# ML estimates for real and hypothetical materials (not simulated directly)

formula, symmetry, functional, hole density of states mass [m_e]
monoclinic Mn5O12V, C2/m, ML-r²SCAN, 5.9